Estimated by a model fitted to DFT

Cmcm ZrSi(010) on Pnma IrGe(011)
functional: estimated r2SCAN+rVV10
interface separation energy: 2.7 J m⁻²

YPt3 (110) covered by HoHg (110)
functional: estimated r2SCAN+rVV10
interface separation energy: 3.9 J m⁻²

ScAl3 (111) covered by Nb3Al2C (100)
functional: estimated r2SCAN+rVV10
interface separation energy: 3.2 J m⁻²

SrZnO2 (101) covered by SnO2 (110)
functional: estimated r2SCAN+rVV10
interface separation energy: 1.1 J m⁻²

Ru7B3 (10-10) covered by PtIn2 (111)
functional: estimated r2SCAN+rVV10
interface separation energy: 2.9 J m⁻²

Sr (0001) covered by LaRh (001)
functional: estimated r2SCAN+rVV10
interface separation energy: 1.4 J m⁻²

Pd (110) covered by Ca (100)
functional: estimated r2SCAN+rVV10
interface separation energy: 3.8 J m⁻²

ErMg (111) covered by LaPt2 (111)
functional: estimated r2SCAN+rVV10
interface separation energy: 3.1 J m⁻²

PdCoO2 (01-12) covered by Ni (100)
functional: estimated r2SCAN+rVV10
interface separation energy: 3.1 J m⁻²

Ti2N (111) covered by W2C (010)
functional: estimated r2SCAN+rVV10
interface separation energy: 4.9 J m⁻²

Cs2PbCl6 (111) covered by cubic HfO2 (111)
functional: estimated r2SCAN+rVV10
interface separation energy: 0.4 J m⁻²

Ti3InN (110) covered by NdTe (100)
functional: estimated r2SCAN+rVV10
interface separation energy: 2.1 J m⁻²

ZrW2 (110) covered by V3Si (110)
functional: estimated r2SCAN+rVV10
interface separation energy: 5.8 J m⁻²

P63/mmc AuSn(10-10) on P42/mnm GeO2(100)
functional: estimated r2SCAN+rVV10
remark: this method failed a lab check: work of separation
interface separation energy: 0.6 J m⁻²

Ge2ON2 (100) covered by trigonal GeO2 (10-10)
functional: estimated r2SCAN+rVV10
interface separation energy: 4 J m⁻²

Pd13Te3 (111) covered by FeNi3 (111)
functional: estimated r2SCAN+rVV10
interface separation energy: 3.2 J m⁻²